Surrogate-model predictions

ML-estimated r2SCAN run on TiO2 in I41/amd, interstitial Ru in charge state +1, anatase finished: migration enthalpy = 1.36 eV
ML-predicted HSE06 run on Sc2O3, S_O–V_O pair in charge state -2, bixbyite finished: long-range migration barrier = 3.85 eV
ML-predicted r2SCAN run on zinc-blende ZnSe, interstitially diffusing Fe [+1] finished: long-range migration barrier = 0.38 eV
ML-predicted HSE06 run on CaF2 in Fm-3m, As migration by the interstitial mechanism, fluorite-type, charge +5 finished: kinetic barrier to long-range diffusion = 2.63 eV